## KTaxNb1−xO3 (x = 0.75)/SrHfxTi1−xO3 (x = 0.5), pseudomorphic on GdScO3(001)
an ML model of a dielectric-dependent hybrid+SOC results
remark: this method failed a lab check
electron barrier from the first layer into the second: 1.16 eV

## Ca4GeP4 [#137], interstitial Cu atom, optimal growth conditions for forming the defect
ML-r2SCAN with HSE06 band edges results
remark: further charges may be stable
formation energy with Fermi level in mid gap: 0.59 eV

## potassium in hexagonal close-packed cobalt at 600 K
ML-r²SCAN results
free energy of segregation to grain boundaries: -1.75 eV

## CdAs2 [P43212], As vacancy
ML-r2SCAN+rVV10 with HSE06 band edges results
remark: further charges may be stable
transition level above valence band (+1/0): 0.66 eV

## HfSbH [#26]
ML-r²SCAN results
formation energy: -0.52 eV per atom

## GaAl3N4 [#6], Cu substitutional on Al
an ML model of the study of a defect (r2SCAN, against HSE06's band edges) results
remark: further charges may be stable
defect's formation energy in mid-gap, under the growth that favours it: 3.67 eV

## a-Si0.73B0.18P0.05Li0.04O1.88
ML-r2SCAN+rVV10 results
remark: a learned potential made the glass
formation energy: -2.85 eV/atom

## BaLaGa3Te7 [#4]
ML-r2SCAN+rVV10 results
bulk modulus: 29.0 GPa

## CeNi(BO3)2 [#148], (10-11) facet
ML-r2SCAN+U+rVV10 results
ionization potential: 6.68 eV

## amorphous lanthanum zirconium oxynitride (La0.71Zr0.29O1.366N0.186)
ML-r2SCAN+rVV10 results
remark: a learned potential made the glass
formation energy: -3.43 eV/atom

## silicon(111) with a palladium diarsenide overlayer
ML-r2SCAN with HSE06 band edges results
remark: this method failed a lab check
electron barrier: 0.62 eV

## a-Nb0.76Y0.12Ti0.12Ox
ML-r2SCAN+rVV10 results
remark: a learned potential made the glass
density: 4.42 g/cm³

## zinc telluride (001) with a ZrPt3 overlayer
ML-r2SCAN with HSE06 band edges results
remark: this method failed a lab check
electron barrier: 1.31 eV

## Zn2MgF2S6 [#15]
ML-r²SCAN results
shear modulus: 21.0 GPa

## CdHf on a-ZrO2
ML-r²SCAN results
remark: a learned potential made the glass
unrelaxed work of separation: 2.24 J/m²

## InxGa1−xSb (x = 0.25)/AlxGa1−xSb (x = 0.5625), pseudomorphic on AlSb(001)
ML-HSE06+SOC results
remark: this method failed a lab check
electron barrier from the first layer into the second: 0.57 eV